All results below come from a machine-learned surrogate that estimates what the named method would give; none is a calculation or measurement. Some random noise has been added.

For reference, the surrogate r2SCAN dopant segregation energy (positive if the dopant prefers the semiconductor interior to every interface site) for a single indium atom replacing Si at the boundary between Si(100) and a film of V3B2 (remark: an idealized interface) is -1.2 eV.
Note on Si-I containing scandium at an interstitial site attached to a vacancy decorated with two Be on adjacent substitutional sites: incremental binding energy (separate cluster and interstitial minus the combined complex, all neutral) with surrogate HSE06 is 3.8 eV.
Based on surrogate HSE06, the binding energy Eb for neutral pair from neutral constituents (energy cost of separating the pair) for the (Mn_Si + Nb_Si) complex in diamond cubic Si (Fd-3m, No. 227) is estimated at 2.53 eV.
Surrogate r2SCAN interface segregation energy (lowest-energy interface site minus semiconductor bulk site) for the Yb3Ge5/Si(111) heterointerface hosting one hafnium atom in an interstitial position (remark: an idealized interface): -0.95 eV.
Based on surrogate HSE06, the pair binding energy (energy released on pairing) for neutral defects for a pair made of interstitial Al and H on the Se site in 2H-tungsten diselenide is estimated at 2.58 eV.
If you need the interfacial work of separation (both surfaces relaxed, impurity retained by the one that binds it more strongly) for LiF(110) covered first with oxygen impurities at 7.5e14 cm⁻² and then with Nb(110) (remark: not checked against measurements), surrogate r2SCAN gives 0.67 J m-2.
The surrogate r2SCAN data give the relaxed interfacial work of separation for the interface between Ag(001) and NbSi2(11-21) containing fluorine impurities at 6.0e14 cm⁻² (remark: not checked against measurements) as about 0.8 J m-2.
The surrogate r2SCAN result for the energy of segregation (dopant at the optimal interface site minus dopant in the semiconductor) of phosphorus occupying one Si site at the buried interface of Re (hcp)-covered Si(110) (remark: an idealized interface) is about -0.7 eV.
Surrogate r2SCAN puts the segregation energy per dopant atom for the F_i defect at the boundary between Si(111) and a film of IrGa (relaxed from COD 1523837) (remark: an idealized interface) at -1.84 eV.
Surrogate r2SCAN | the niobium interstitial at the junction of ScGe (CrB type) and Si(100) (remark: an idealized interface) | segregation energy (energy change on moving the dopant from inside the semiconductor to its most stable interface site) | -2.7 eV
Note that the surrogate HSE06 defect-defect binding energy for the centre in MoSe2 monolayer resulting from the capture of an extra boron atom on the monolayer by a vacancy on the Se sublattice (remark: all defects neutral) is 3.0 eV.
